cubic Na6CoBr8 (Fm-3m) by ML-HSE06 -> estimated energy gap 3.90 eV